Crystal  Space group  Theory  Remark  Result
Ce₂CN₄  P3̄m1, trigonal  ML-r²SCAN  -  mean linear CTE at 300 K 8.5 ×10⁻⁶ K⁻¹
LiGe₃S₄ (111) surface  Pm, monoclinic  ML-r²SCAN  -  E_surf 0.27 J/m²
Ta₀.₉₅Ba₀.₀₅O₂.₄₂₅ glass  -  ML-r2SCAN+rVV10  a learned potential made the glass  ΔEf -3.06 eV atom⁻¹
(Sn,In)Ox-inserted amorphous SiO₂/HfO₂ (inserted cations: 75% Sn, 25% In)  -  ML-r²SCAN  a learned potential made the glass; this method failed a lab check; the HfO2 is largely crystalline  ΔVth -0.043 V